A fitted model's guesses for materials that may not exist (not first-principles results):

formula  symmetry  theory  result
magnesium aluminum niobium oxide (Mg2AlNbO6)  R3, #146  ML-r²SCAN shifted to the HSE06 gap  refractive index at a wavelength of 589 nm 2.0
NbAg2Se3O9F3  C222  ML-r²SCAN+rVV10  estimated band-gap deformation potential dE_g/d ln V 3.4 eV
Sr2AgGe  P21/m  ML-r2SCAN  ρλ product along the least favorable axis 65 ×10⁻¹⁶ Ω m²
TbHf12AsPt2S5  P-62m, #189  ML-r2SCAN  electronic density of states N(E_F) with SO coupling 0.42 per eV per atom